Estimates, from a fitted model

For each compound: ML-estimated enthalpy of formation [eV/atom]; ML-estimated bulk modulus [GPa]
KGeICl<sub>8</sub>: -0.92 12
Mo7Sn: 0.02 230
hexagonal ErAgF<sub>4</sub> (P-6, hexagonal): -3.26 90
Cd<sub>2</sub>Tl<sub>5</sub>I<sub>4</sub>Br<sub>5</sub>: -0.84 17
hexagonal B<sub>2</sub>Ni (P6/mmm, hexagonal): -0.13 240
TaO<sub>4</sub>: -2.03 54
CrFeO4: -1.72 70
HfBr4: -1.58 12
BiSF: -1.30 47
NH4Al(CrO4)2: -1.71 80
Li<sub>2</sub>Cr<sub>2</sub>O<sub>7</sub>: -1.90 31
tetragonal Yb<sub>0.85</sub>Zr<sub>0.15</sub>Ir<sub>2</sub>Ge<sub>2</sub> (I4/mmm, tetragonal): -0.72 170
Eu<sub>2</sub>Ge<sub>2</sub>O<sub>7</sub>: -2.72 120
Sb<sub>2</sub>AsO<sub>2</sub>: -0.90 49
Sr3Er2Fe2Si3O15: -3.15 140
Gd2Li3Mn: -0.03 27
MgAl<sub>1.81</sub>Cu<sub>0.19</sub>: -0.08 66
AlO<sub>5</sub>: -1.20 27
P21/m CsP(HS2)2: -0.64 11
hexagonal CdHBrO (P6<sub>3</sub>mc, hexagonal): -1.17 41
K<sub>2</sub>H<sub>2</sub>CrO<sub>5</sub>: -1.69 23
YSn: -0.87 69
Fe<sub>2</sub>PtO<sub>4</sub>F<sub>2</sub>: -1.54 130
LiN: -0.33 47
W0.52Ni0.48: -0.04 270
ZrCu2: -0.17 120
Rb<sub>2</sub>H<sub>2</sub>SeO<sub>5</sub>: -1.41 21
CaCe<sub>0.86</sub>Y<sub>0.14</sub>O<sub>2.975</sub>: -3.57 120
BiBrCl<sub>6</sub>O<sub>22</sub>: -0.22 18
ZrF<sub>2</sub>: -3.28 80
NaInPd3Br10: -0.77 15
NbCo<sub>3</sub>: -0.15 220